Surrogate-model predictions

crystal, space group, case, method, remark, result
monoclinic HfO2, P21/c, extra Co atom between lattice sites in the first coordination shell of the Li interstitial, estimated HSE06, shallow levels aren't counted, (0/-2) level measured from the valence band maximum 5.57 eV
alpha-Al2O3, R-3c, Ge on Al's site next to W on Al's site, estimated HSE06, shallow levels aren't counted, +3/+2 level relative to the VBM 2.95 eV